Cu2Ge2Te3 [P1] by ML-r2SCAN+rVV10 -> G 24.3 GPa
Zr2Sc4Nb9Al3 [Cm] by ML-r2SCAN meta-GGA -> predicted band gap 0.00 eV